Properties predicted by machine learning for real and hypothetical materials:

[ML-r2SCAN on a learned potential's paths] Ti2B3 (space group Cmcm), B migration by the vacancy mechanism, path: the easiest: E_mig = 1.28 eV
[ML-r2SCAN on a learned potential's paths] Au1 In8 Sc2 (space group No. 123), migration of the In interstitial, path: the easiest: E_mig = 0.37 eV
[ML-HSE06 on a learned potential's paths] C₁₈H₁₈O₄S₂ (space group No. 5), O vacancy (V_O) diffusion, ion charge: -2, path: the easiest: E_mig = 1.05 eV
[ML-r2SCAN on a learned potential's paths] Al1 Ca2 Nb1 O6 (space group No. 225), O vacancy (V_O) diffusion, ion charge: -2, path: the easiest: E_mig = 0.74 eV
[ML-r2SCAN on a learned potential's paths] Fe1 P1 V1 (space group No. 62), migration of the Fe interstitial, path: the easiest: E_mig = 1.16 eV
[ML-r2SCAN on a learned potential's paths] La1 Pd2 Si1 (space group No. 62), migration of the Pd interstitial, path: the easiest: E_mig = 0.30 eV
[ML-r2SCAN on a learned potential's paths] Ag1 Ga1 Se2 (space group No. 166), migration of the Ag interstitial, path: the easiest: E_mig = 0.07 eV
[ML-HSE06 on a learned potential's paths] Cd1 N4 Na2 O12 (space group No. 14), migration of the Na interstitial, ion charge: 1, path: the easiest: E_mig = 0.44 eV
[ML-r2SCAN on a learned potential's paths] Ba2PoO5 (space group C2/c), O migration by the interstitial mechanism, charge: 2, path: the easiest: E_mig = 0.98 eV
[ML-HSE06 on a learned potential's paths] Sr5TaN5 (space group Pbcm), Sr migration by the interstitial mechanism, charge: 2, path: the easiest: E_mig = 0.35 eV
[ML-HSE06 on a learned potential's paths] Ba1 Ge1 O2 (space group No. 160), Ba vacancy (V_Ba) diffusion, ion charge: 2, path: the easiest: E_mig = 0.98 eV
[ML-r2SCAN on a learned potential's paths] K2 O4 U1 (space group No. 186), K vacancy (V_K) diffusion, ion charge: 1, path: the easiest: E_mig = 0.66 eV